{"formula": "single-layer WSe2 covered by a-Nb0.5Ca0.5O0.7N0.7", "xc": "ML-r²SCAN with hybrid band edges", "remark": "a learned potential made the glass; this method failed a lab check", "Ec(Nb0.5Ca0.5O0.7N0.7) - Ec(WSe2) [eV]": 1.30}
{"formula": "InAs/Al0.0625Ga0.9375As0.4375Sb0.5625 heterostructure, coherently strained to (001)-oriented InAs", "xc": "ML-HSE06 + SOC", "remark": "this method failed a lab check", "Ev(InAs) - Ev(Al0.0625Ga0.9375As0.4375Sb0.5625) [eV]": -0.45}
{"formula": "NiSi on Ge(001)", "xc": "ML-r²SCAN with HSE06 band edges", "remark": "this method failed a lab check", "electron Schottky barrier [eV]": 0.58}
{"formula": "RaMo9Zn4", "sg": "I4/mcm", "xc": "ML-r2SCAN meta-GGA", "estimated VBM–CBM gap [eV]": 0.00}
{"formula": "Pb4SiO4I4", "sg": "P21/c", "xc": "ML-HSE06 hybrid DFT", "estimated VBM–CBM gap [eV]": 3.41}
{"formula": "Pt(001) on RhSi(001) (FeSi structure)", "xc": "ML-r²SCAN+rVV10", "remark": "this method failed a lab check", "work of separation W_sep [J/m²]": 4.17}
{"formula": "amorphous Ge31Sb20Si14Se35", "xc": "ML-r²SCAN+D3", "remark": "a learned potential made the glass", "estimated band gap (tail states excluded) [eV]": 1.25}
{"formula": "Al0.5Ga0.5Sb/InP on InSb(001)", "xc": "ML-HSE06 + SOC", "remark": "this method failed a lab check", "Ec(InP) - Ec(Al0.5Ga0.5Sb) [eV]": -0.75}
{"formula": "non-crystalline silicon magnesium yttrium oxide (Mg/(Si+Mg+Y) = 0.46, Y/(Si+Mg+Y) = 0.07)", "xc": "ML-r2SCAN meta-GGA", "remark": "a learned potential made the glass", "static relative permittivity": 7.7}
{"formula": "Os2As2TeSe", "sg": "P21", "xc": "ML-r²SCAN+rVV10", "estimated VBM–CBM gap [eV]": 0.86}
{"formula": "Ba2OS", "sg": "I-42d", "case": "Ba_i diffusion, ion charge: 2, path: the easiest", "xc": "ML-HSE06 on a learned potential's paths", "migration energy [eV]": 0.38}
{"formula": "non-crystalline Ge–Se–S (43 at.% Ge, 21 at.% Se and 36 at.% S)", "xc": "ML-r²SCAN with HSE06's shift", "remark": "a learned potential made the glass; this method failed a lab check", "estimated Tauc-plot optical bandgap [eV]": 1.40}
{"formula": "W2C(010) contact to AlN(10-10)", "xc": "ML-r²SCAN+rVV10 with HSE06 band edges", "remark": "this method failed a lab check", "electron Schottky barrier [eV]": 2.55}
{"formula": "Ba4Co2CuGa", "sg": "R-3m", "xc": "ML-r2SCAN meta-GGA", "bulk modulus [GPa]": 18.2}
{"formula": "Pb(111) on Al2SiO5(001)", "xc": "ML-r²SCAN+rVV10", "remark": "this method failed a lab check", "work of separation W_sep [J/m²]": 0.50}
{"formula": "Ti3IrTe8", "sg": "R-3m", "xc": "ML-r²SCAN+rVV10", "shear modulus G [GPa]": 14.0}